Surrogate-model predictions

When Pm-3m LaPd3(111) on Fm-3m ErSb(100) is calculated with estimated r2SCAN+rVV10, the work per unit area to separate the interface into two free surfaces is 1.79 J/m^2.
When a film of cubic PbTe (110) on tetragonal CuGaSe$_2$ (110) is calculated with estimated r2SCAN+rVV10, the work per unit area to separate the interface into two free surfaces is 0.48 J/m^2.
We ran estimated r2SCAN+rVV10 on Ni (111)/TiSi (001) (FeB structure) (remark: this method has passed no lab check, and failed one on pairs that react) and found that its reversible work per unit area to separate the interface into two free surfaces is 3.85 J/m^2.
When a film of B1 KF (100) on cubic HfPdSn (110) is calculated with estimated r2SCAN+rVV10, the work per unit area to separate the interface into two free surfaces is 0.8 J/m^2.
When a film of 1T-PtTe$_2$ (0001) on cubic AlP (110) is calculated with estimated r2SCAN+rVV10 (remark: this method failed a lab check: work of separation), the work per unit area to separate the interface into two free surfaces is 0.38 J/m^2.
We ran estimated r2SCAN+rVV10 on a film of trigonal SnS$_2$ (0001) on rhombohedral RbNdS$_2$ (0001) and found that its work per unit area to separate the interface into two free surfaces is 0.3 J/m^2.
When a film of B2 PrHg (111) on cubic PtAl (110) is calculated with estimated r2SCAN+rVV10, the work per unit area to separate the interface into two free surfaces is 2.91 J/m^2.
When Pd (001)/MgF$_2$ (101) (rutile structure) is calculated with estimated r2SCAN+rVV10 (remark: this method failed a lab check: a work of adhesion's change between two substrates), the reversible work per unit area to separate the interface into two free surfaces is 0.61 J/m^2.
When a film of cubic LaPd$_3$ (100) on tetragonal Pt$_2$Si (112) is calculated with estimated r2SCAN+rVV10, the work per unit area to separate the interface into two free surfaces is 3.06 J/m^2.
We ran estimated r2SCAN+rVV10 on a film of orthorhombic WTe$_2$ (001) on cubic KBr (110) (remark: this method failed a lab check: work of separation) and found that its work per unit area to separate the interface into two free surfaces is 0.22 J/m^2.
When a film of α-Al (100) on cubic Ca (100) is calculated with estimated r2SCAN+rVV10, the work per unit area to separate the interface into two free surfaces is 1.68 J/m^2.
When a film of orthorhombic Cu$_3$Sn (021) on hexagonal SrPd$_5$ (10-10) is calculated with estimated r2SCAN+rVV10, the work per unit area to separate the interface into two free surfaces is 3.11 J/m^2.
When a film of B1 CdO (100) on cubic BeS (100) is calculated with estimated r2SCAN+rVV10, the work per unit area to separate the interface into two free surfaces is 1.96 J/m^2.
When Pb (001)/LaGaO$_3$ (120) (orthorhombic perovskite structure) is calculated with estimated r2SCAN+rVV10 (remark: this method failed a lab check: a work of adhesion's change between two substrates), the reversible work per unit area to separate the interface into two free surfaces is 0.53 J/m^2.
We ran estimated r2SCAN+rVV10 on a film of orthorhombic Pd$_3$Te$_2$ (010) on orthorhombic Ni$_2$Si (100) and found that its work per unit area to separate the interface into two free surfaces is 2.65 J/m^2.
When a film of fcc Cu (100) on FeSi-type PdGa (110) is calculated with estimated r2SCAN+rVV10, the work per unit area to separate the interface into two free surfaces is 2.65 J/m^2.
We ran estimated r2SCAN+rVV10 on a film of tetragonal MnF$_2$ (100) on cubic KMgF$_3$ (100) and found that its work per unit area to separate the interface into two free surfaces is 0.52 J/m^2.
We ran estimated r2SCAN+rVV10 on P63/mmc Nb4AlC3(0001) on I-42d CuAlS2(101) (remark: this method failed a lab check: work of separation) and found that its work per unit area to separate the interface into two free surfaces is 2.29 J/m^2.
We ran estimated r2SCAN+rVV10 on a film of L12-ordered CuAu$_3$ (110) on tetragonal TaO$_2$ (100) and found that its work per unit area to separate the interface into two free surfaces is 0.99 J/m^2.
When I4/mmm Sr2ZnN2(001) on P42/nmc ZrO2(100) is calculated with estimated r2SCAN+rVV10, the work per unit area to separate the interface into two free surfaces is 0.98 J/m^2.
We ran estimated r2SCAN+rVV10 on a film of FeSi-type PdGa (100) on monoclinic TiS$_3$ (10-1) (remark: this method failed a lab check: work of separation) and found that its work per unit area to separate the interface into two free surfaces is 0.85 J/m^2.
We ran estimated r2SCAN+rVV10 on a film of CuAu-I-type MnPt (110) on cubic LiI (110) (remark: this method failed a lab check: work of separation) and found that its work per unit area to separate the interface into two free surfaces is 0.8 J/m^2.
We ran estimated r2SCAN+rVV10 on a film of CrSi2-type NbGe$_2$ (10-10) on orthorhombic Ni$_3$B (001) and found that its work per unit area to separate the interface into two free surfaces is 4.2 J/m^2.
When a film of hexagonal TaB$_2$ (0001) on cubic BP (111)A is calculated with estimated r2SCAN+rVV10 (remark: this method failed a lab check: work of separation), the work per unit area to separate the interface into two free surfaces is 4.58 J/m^2.
When a film of cubic SiC$_2$N$_4$ (100) on cubic LiI (100) is calculated with estimated r2SCAN+rVV10, the work per unit area to separate the interface into two free surfaces is 0.34 J/m^2.
When a film of wurtzite-kesterite Ag$_2$ZnSiS$_4$ (010) on emplectite BiCuS$_2$ (001) is calculated with estimated r2SCAN+rVV10, the work per unit area to separate the interface into two free surfaces is 0.75 J/m^2.
When a film of body-centered cubic Mo (100) on tetragonal Ca$_4$As$_2$O (001) is calculated with estimated r2SCAN+rVV10 (remark: this method failed a lab check: work of separation), the work per unit area to separate the interface into two free surfaces is 1.96 J/m^2.
When a film of L21 Co$_2$FeSi (110) on cubic CuCl (110) is calculated with estimated r2SCAN+rVV10 (remark: this method failed a lab check: work of separation), the work per unit area to separate the interface into two free surfaces is 1.58 J/m^2.
When P6/mmm FeSn(20-21) on I4/mcm Hf2Si(101) is calculated with estimated r2SCAN+rVV10, the work per unit area to separate the interface into two free surfaces is 3.03 J/m^2.
When a film of hexagonal MoTe$_2$ (0001) on rhombohedral KLaTe$_2$ (0001) is calculated with estimated r2SCAN+rVV10, the work per unit area to separate the interface into two free surfaces is 0.22 J/m^2.
We ran estimated r2SCAN+rVV10 on a film of tetragonal PbTiO$_3$ (100) on tetragonal ZnSnAs$_2$ (110) and found that its work per unit area to separate the interface into two free surfaces is 0.72 J/m^2.
We ran estimated r2SCAN+rVV10 on a film of orthorhombic Bi$_2$O$_2$S (021) on rhombohedral Sr$_2$NBr (0001) and found that its work per unit area to separate the interface into two free surfaces is 0.49 J/m^2.